# Values estimated by a neural network for materials that may not exist (not calculations)

When hexagonal ScVGaC (P-6m2) is calculated with ML-r2SCAN, quasi-harmonic to first order, the mean linear thermal expansion at 300 K by r2SCAN is 8.3 10⁻⁶/K.